Formula, Theory, Remark, Young's modulus [GPa]
amorphous Si51Te49 (at.%), ML-r2SCAN+rVV10, a learned potential made the glass, 29.2